These calculated values have been blurred a little, so none is exact.

With the approximate DFT-HSE06 functional, the metastable (1−/0) thermodynamic transition level below the conduction band edge for a pair made of Hf-site La and Hf-site La in ferroelectric orthorhombic HfO2 works out to about 5.33 eV.
Approximate DFT-r2SCAN migration barrier in all three dimensions for vacancy-mediated Sn diffusion on the Ga sublattice in GaAs (No. 216, zinc-blende, 2- charge state): 2.81 eV.
The short answer is that the approximate HSE06 + spin-orbit coupling conduction band offset ΔEc (positive if lower in Si0.8125Ge0.15625Sn0.03125) for the Si0.8125Ge0.15625Sn0.03125/Si1−xGex (x = 0.5) interface, strained to Si0.75Ge0.25 (001) is about 0.14 eV.
The approximate DFT-r2SCAN metastable (1−/0) thermodynamic transition level above the valence band edge for a vacancy of Te next to interstitial H in ZnTe (F-43m) (remark: the host may rearrange around v_Te–H_i(-1); v_Te–H_i can rearrange into a lower defect) is about 0.6 eV.
Approximate HSE06 + spin-orbit coupling | the aluminum impurity occupying germanium site 3 in plane 4, surrounded by 2 Ge and 2 Si, at an amorphous Ti0.50(Si,Ge)0.50 contact on Si0.5Ge0.5 (sample 1) | electron SBH shift | 1.0 eV
Evaluating the highest saddle-point energy for solute jumps for vacancy-mediated Nb diffusion on the Ti sublattice in Ti (No. 194, hcp) with approximate DFT-r2SCAN gives 0.22 eV.
The value we adopt for the approximate DFT-r2SCAN interfacial segregation energy relative to bulk GaSb of the InAs/GaSb(001) heterojunction with an interfacial Sc_Ga defect (at a coverage of 1.33 × 10¹⁴ atoms cm⁻²) is -0.08 eV.
For vacancy-mediated Sc diffusion on the Al sublattice in AlAs (No. 216, zinc-blende, 3- charge state), approximate DFT-r2SCAN gives the migration barrier in all three dimensions as about 1.7 eV.
Checked the approximate DFT-r2SCAN solute-vacancy binding energy (positive = attractive) for vacancy-mediated Ga diffusion on the Nb sublattice in Nb (No. 229, bcc) and got 0.44 eV.
For a pair made of Ga-site Li and Ga-site Li in beta-Ga2O3 (No. 12) (remark: the host may rearrange around Li_Ga–Li_Ga(+2)), the pairing energy for (Li_{Ga}–Li_{Ga})•• from Li_{Ga}• + Li_{Ga}• (positive if bound) expected from approximate DFT-r2SCAN is 0.84 eV.
The entry for interfacial Br_i in Si0.5Ge0.5/Si(110) (at a coverage of 1.19 × 10¹⁴ atoms cm⁻²) (remark: another sort of site lies lower; the alloy is an ordered stand-in) records the approximate DFT-HSE06 impurity energy at the interface relative to the Si interior as -0.17 eV.
Approximate DFT-HSE06 | diffusion of interstitial He in In2O3 (No. 206, bixbyite, neutral charge state) | migration barrier in all three dimensions | 0.88 eV
As for a pair made of Ga-site Ca and N-site F in hexagonal GaN, the (1−/1+) thermodynamic transition level below the conduction band edge with approximate DFT-HSE06 comes out at 0.2 eV.
System: an oxygen divacancy in cubic Y2O3 (remark: at or just beyond a band edge in HSE06); functional: approximate PBE0; (3−/1−) thermodynamic transition level below the conduction band edge: about 0.27 eV.
Evaluating the n-type Schottky barrier for the orthorhombic Nb2C(100)/β-BaCu4S3(010) contact (remark: this method failed a lab check: a barrier's change between two metals on one substrate) with approximate r2SCAN+rVV10 with HSE06 band edges gives -0.23 eV.
